Estimates from a network trained on simulations for possibly hypothetical materials.

Within ML-DFT (r2SCAN), Y₂Cu₃Zn₈Al₆ (R3̄m) is found to have a predicted electronic band gap of 0.00 eV.